Estimates for ideal, clean interfaces

hexagonal Tc(10$\bar{1}$0) on monoclinic MgV$_2$O$_6$(001) by estimated r2SCAN+rVV10 (remark: this method failed a lab check: work of separation) => work of separation 1.7 J/m²
P6/mmm NbAu2(11-20) on Immm V3B4(110) by estimated r2SCAN+rVV10 => work of separation 3.92 J/m²
P-3m1 AgScSe2(10-10) on F-43m GaP(111)B by estimated r2SCAN+rVV10 => work of separation 0.99 J/m²
Pm-3m ScAl3(111) on P-4m2 AlInAs2(100) [zincblende (110)] by estimated r2SCAN+rVV10 (remark: this method failed a lab check: work of separation) => work of separation 1.47 J/m²
ζ-Fe2N-type V$_2$C(110) on A15 Nb$_3$Au(110) by estimated r2SCAN+rVV10 => work of separation 5.5 J/m²
CuZn(110) on a HfO$_2$(100) (polar orthorhombic hafnia structure) substrate by estimated r2SCAN+rVV10 (remark: this method failed a lab check: a work of adhesion's change between two substrates) => work of separation 0.96 J/m²
Pm-3m Ni3Ge(111) on Pm-3m FeRh(111) by estimated r2SCAN+rVV10 => work of separation 3.36 J/m²
Pnma Cr3C2(001) on P-4m2 AlInP2(001) [zincblende (100)] by estimated r2SCAN+rVV10 (remark: this method failed a lab check: work of separation) => work of separation 2.88 J/m²
D0a Cu$_3$Al(021) on hexagonal Mg(10$\bar{1}$0) by estimated r2SCAN+rVV10 => work of separation 2.02 J/m²
fcc Cu(110) on rhombohedral RbPrSe$_2$(10$\bar{1}$4) by estimated r2SCAN+rVV10 (remark: this method failed a lab check: work of separation) => work of separation 1.03 J/m²
cubic SrHg(111) on hexagonal NbB$_2$(0001) by estimated r2SCAN+rVV10 => work of separation 2.64 J/m²
orthorhombic CrB(010) on cubic ZrC(100) by estimated r2SCAN+rVV10 => work of separation 3.68 J/m²